ML-r2SCAN gives CoDyGe2 (Cmcm) (remark: 4f levels left out) an estimated band gap Eg of 0.00 eV.
an ML model of a dielectric-dependent hybrid with spin–orbit coupling predicts that the β-AlGaO3/β-Al1.5In0.25Ga0.25O3 heterojunction on β-Al0.5Ga1.5O3(−201) (remark: this method failed a lab check) has a conduction band step from β-AlGaO3 to β-Al1.5In0.25Ga0.25O3 of 0.15 eV.
ML-r2SCAN predicts that the (110) surface of CoNi3 (Cmmm) has an E_vac − EF of 4.58 eV.
ML-r²SCAN with HSE06 band edges predicts that CuS2 deposited on AlGaN2(0001) (remark: this method failed a lab check) has an n-type Schottky barrier of 1.42 eV.
ML-r²SCAN+rVV10 gives Ba2H8O8Sn (P2_1/c) a modulus of elasticity in shear of 22.4 GPa.
ML-r2SCAN predicts that Co8Fe3Ga4W (P4/mmm) has a bulk modulus of 203 GPa.
ML-r²SCAN+rVV10 with HSE06 band edges gives Bi(0001) in contact with BaSO4(100) (baryte structure) an n-type Schottky barrier of 3.32 eV.
ML-r2SCAN gives Ge2O6Si (Amm2) a hole effective mass mh* of 3.8 m_0.
ML-r²SCAN+rVV10 predicts that Ta3Ga3Sb2Mo3SeO26 (C2/c) has an estimated band gap Eg of 1.94 eV.
ML-r2SCAN gives Al3CuSi2Zr3 (P-62m) an estimated band gap Eg of 0.00 eV.
ML-r2SCAN predicts that amorphous SiO2/HfO2 with an oxide layer of 50% Bi and 50% Sn (remark: a learned potential made the glass; this method failed a lab check; the HfO2 is largely crystalline) has a change in threshold voltage of -0.371 V.
ML-RPBE gives the (110) surface of Ge3Mn (Fm-3m) a ΔE_O (RPBE) of 0.00 eV.
ML-r2SCAN gives P at infinite dilution in Sr (strontium) (Im-3m) an enthalpy of solution from the pure element of -1.71 eV.
ML-PBEsol gives Mo3N6Nb5Ni2O2 (P4mm) a modulus of elasticity in shear of 155 GPa.
ML-r2SCAN predicts that Mo3Ag on amorphous ZrO2 (remark: a learned potential made the glass) has an unrelaxed Wad of 1.47 J/m^2.
ML-r²SCAN+rVV10 predicts that BL PbSc2Te2S2 (remark: this method failed a lab check) has a work of separation of 0.313 J/m^2.
ML-r2SCAN predicts that Fe2Pd(001) surface (Cmcm) has an E_vac − EF of 4.56 eV.
ML-HSE06 gives Cl2H32N8O2PtSe24 (P-1) an estimated band gap Eg of 1.89 eV.
ML-r²SCAN, quasi-harmonic to first order predicts that Mn4Rh6Sr (P6/mmm) has a r2SCAN-calculated average linear thermal expansivity at T = 300 K of 11.2 ppm/K.
ML-r²SCAN+rVV10 gives AlAsSeZn (Cc) a direction-averaged phonon thermal conductivity of the isotopically pure crystal at 300 K from the Boltzmann transport equation with r2SCAN of 14.5 W/mK.
ML-HSE06 with spin–orbit coupling gives the CdMgS (56.25% Cd)/AlAsSb (12.5% Sb) heterojunction on Ge(110) (remark: this method failed a lab check) a conduction band step from Cd0.5625Mg0.4375S to AlAs0.875Sb0.125 of 0.38 eV.
ML-r2SCAN predicts that Zr2Pd deposited on CdSe(0001) has an interface energy E_int of -0.49 J/m^2.
ML-r²SCAN+rVV10 with HSE06 band edges predicts that monolayer h-BN on In(101) (remark: this method failed a lab check) has an n-type Schottky barrier of 2.52 eV.
ML-r2SCAN gives a neutral N-site vacancy in NOSn4 (I4_1md) (N-rich conditions) an E_f of 0.61 eV.
ML-r2SCAN gives a neutral O-site vacancy in O29Ti12 (C2/m) (O-rich conditions) an E_f of -0.21 eV.
ML-r²SCAN+rVV10 predicts that CuS3ScZn(010) surface (Pmn2_1) has a surface energy of 0.61 J/m^2.
ML-r2SCAN predicts that Sc3Si deposited on a-Al2O3 (remark: a learned potential made the glass; this method failed a lab check) has an eWF of 3.41 eV.
ML-r²SCAN+U predicts that WYCr2O8 (F222) has a modulus of elasticity in shear of 85 GPa.
ML-r²SCAN+rVV10 gives P63mc GaN(10-10) on I-42d CuBS2(103), fit 2 (remark: this method failed a lab check) a work of separation of 1.12 J/m^2.
ML-HSE06 with spin–orbit coupling predicts that Al0.875Ga0.125As/GaAs0.125P0.875 on GaAs(001) (remark: this method failed a lab check) has a valence band step from GaAs0.125P0.875 to Al0.875Ga0.125As of -0.27 eV.
ML-r²SCAN+rVV10 gives Ag2Al2S3Se (C2) (evaluated at temperature T = 300 K) a lattice contribution to thermal conductivity in the isotopically pure limit of 0.79 W/mK.
ML-r2SCAN predicts that Co3Te4Zn(100) surface (P-43m) (from the bulk band edges) has an IP of 5.22 eV.